Surrogate-model predictions

hexagonal Zr(10-10) on a cubic Ag₂O(100) substrate; estimated r2SCAN+rVV10 (remark: this method failed a lab check: work of separation); work of separation 5.74 J/m²
tetragonal TiAl₃(101) on an orthorhombic Sr₂Si(100) substrate; estimated r2SCAN+rVV10 (remark: this method failed a lab check: work of separation); work of separation 1.46 J/m²
cubic TiIr₃(100) on an anti-ThCr2Si2-type Gd₂BiO₂(001) substrate; estimated r2SCAN+rVV10; work of separation 4.01 J/m²
cubic K₂Pt(111) on a hexagonal LaBr₃(10-10) substrate; estimated r2SCAN+rVV10; work of separation 0.35 J/m²
P63/mmc La(0001) on R-3m NaScO2(0001); estimated r2SCAN+rVV10 (remark: this method failed a lab check: work of separation); work of separation 1.04 J/m²
orthorhombic CoGe₂(110) on a tetragonal CuGaSe₂(101) substrate; estimated r2SCAN+rVV10 (remark: this method failed a lab check: work of separation); work of separation 1.4 J/m²
hcp Lu(0001) on an orthorhombic BaPd(111) substrate; estimated r2SCAN+rVV10; work of separation 2.07 J/m²
P-31m Ta2N(10-10) on P6/mmm AlB2(0001); estimated r2SCAN+rVV10; work of separation 3.8 J/m²
hexagonal MgB₂(10-10) on a cubic Ge(111) substrate; estimated r2SCAN+rVV10 (remark: this method failed a lab check: work of separation); work of separation 2.21 J/m²
orthorhombic ZrSi(001) on a cubic TaIr₃(100) substrate; estimated r2SCAN+rVV10; work of separation 4.93 J/m²
fcc Th(111) on an antiperovskite Ti₃InN(100) substrate; estimated r2SCAN+rVV10; work of separation 2.78 J/m²
trigonal TiSe₂(0001) on an orthorhombic TlF(100) substrate; estimated r2SCAN+rVV10 (remark: this method failed a lab check: work of separation); work of separation 0.31 J/m²